A fitted model's guesses for known or invented materials.

Formula, Theory, Remark, Metal gate effective work function [eV]
AlZn on amorphous SiO2, ML-r2SCAN, a learned potential made the glass; this method failed a lab check, 4.00